Estimates from a network trained on simulations.

AgCd₂InSe₄ (Cm), point defect Li_Cd; ML-r²SCAN+rVV10 with HSE06 band edges (remark: further charges may be stable); (0/−1) defect level above the top of the valence band 0.08 eV